Properties predicted by machine learning for possibly hypothetical materials (not first-principles results).

| Formula | Functional | Remark | Separation work [J/m2] |
|---|---|---|---|
| P-3m1 CaMg2Sb2(0001) on P6/mmm TaB2(0001) | ML-r²SCAN+rVV10 | this method failed a lab check | 2.10 |